Output of a DFT surrogate for materials that may not exist.

Calculations on tetragonal intermetallic PdPt15Au4 (space group P4/mmm, No. 123) with ML-DFT (r2SCAN) yield a predicted band-gap energy (incl. SOC) of 0.00 eV.
With ML-DFT (r2SCAN), we obtain for cubic intermetallic SrCu4Bi (space group F-43m, No. 216) a predicted band-gap energy (incl. SOC) of 0.00 eV.
Calculations on tetragonal nickel vanadium oxide (Ni13VO16) (space group P4/mmm, No. 123) with ML-r2SCAN+U yield a predicted band-gap energy (incl. SOC) of 0.82 eV.
With ML-hybrid DFT (HSE06), we obtain for cubic SiOTe (space group P2_13, No. 198) a predicted band-gap energy (incl. SOC) of 2.47 eV.
Calculations on rhombohedral Ac8SnSb3Te4 (space group R-3m, No. 166) with ML-r2SCAN+rVV10 yield a predicted band-gap energy (incl. SOC) of 0.00 eV.
Calculations on orthorhombic Al3In2Ag4Pd4Pt8 (space group Cmmm, No. 65) with ML-DFT (r2SCAN) yield a predicted band-gap energy (incl. SOC) of 0.00 eV.
With ML-DFT (r2SCAN), we obtain for monoclinic sodium mercury indium fluoride (NaHg2InF8) (space group P2/m, No. 10) a predicted band-gap energy (incl. SOC) of 2.39 eV.
Calculations on rhombohedral Ra2LuSbO6 (space group R-3m, No. 166) with ML-PBE0 yield a predicted band-gap energy (incl. SOC) of 5.66 eV.